Estimates for ideal, clean interfaces

Formula  Method  Remark  W_sep [J m-2]
CuAu(110) covered by YB₆(110)  ML-estimated r²SCAN+rVV10  -  2.47
SnO₂(110) covered by HoTe(100)  ML-estimated r²SCAN+rVV10  this method failed a lab check: work of separation  1.86
TaN(11-20) (P-62m) covered by TiAlN₂(110) [rock salt (100)]  ML-estimated r²SCAN+rVV10  -  3.43
bcc W(100) covered by Cd(10-11)  ML-estimated r²SCAN+rVV10  -  3.03
La₂O₂Se(0001) covered by rhombohedral LaAlO₃(0001)  ML-estimated r²SCAN+rVV10  -  0.93
Fm-3m TaN(100) on Fm-3m Pd(100)  ML-estimated r²SCAN+rVV10  -  3.67
ZnSnAs₂(110) covered by AgBr(100)  ML-estimated r²SCAN+rVV10  -  0.75
P6/mmm BaAg5(0001) on F-43m InP(110)  ML-estimated r²SCAN+rVV10  this method failed a lab check: work of separation  1.26